{"formula": "hexagonal aluminium antimonide", "sg": "P63mc, no. 186", "case": "gallium atom occupying an aluminum lattice site", "xc": "ML-r²SCAN+rVV10 with HSE06 band edges", "remark": "further charges may be stable", "(1-/0) charge transition level above the VBM [eV]": 1.6}
{"formula": "tetragonal Ga5Al15Sb4As6Se10", "sg": "P-4m2, no. 115", "case": "selenium monovacancy", "xc": "ML-DD-RSH-CAM", "remark": "further charges may be stable", "(1-/0) charge transition level above the VBM [eV]": 1.1}
{"formula": "Ba3W2O9", "sg": "R-3c", "case": "Pm on W's site", "xc": "ML-r²SCAN with HSE06 band edges", "remark": "further charges may be stable; 4f levels left out", "(1-/0) charge transition level above the VBM [eV]": 1.6}
{"formula": "rhombohedral ZnYPO", "sg": "R-3m, no. 166", "case": "magnesium atom occupying an yttrium lattice site", "xc": "ML-HSE06", "remark": "further charges may be stable", "(1-/0) charge transition level above the VBM [eV]": 0.0}
{"formula": "chalcopyrite silver aluminum ditelluride", "case": "carbon atom occupying a tellurium lattice site", "xc": "ML-r²SCAN+rVV10 with HSE06 band edges", "remark": "further charges may be stable", "(1-/0) charge transition level above the VBM [eV]": 0.2}
{"formula": "rhombohedral W2Cr2InO3F9", "sg": "R32, no. 155", "case": "niobium atom occupying a tungsten lattice site", "xc": "ML-DD-RSH-CAM", "remark": "further charges may be stable", "(1-/0) charge transition level above the VBM [eV]": 3.1}
{"formula": "orthorhombic AlBiS3", "sg": "Pnma, no. 62", "case": "nickel atom occupying an aluminum lattice site", "xc": "ML-r²SCAN+rVV10 with HSE06 band edges", "remark": "further charges may be stable", "(1-/0) charge transition level above the VBM [eV]": 0.7}
{"formula": "cubic Ra2PF", "sg": "Fd-3m, no. 227", "case": "native fluorine interstitial", "xc": "ML-r²SCAN with HSE06 band edges", "remark": "further charges may be stable", "(1-/0) charge transition level above the VBM [eV]": 0.5}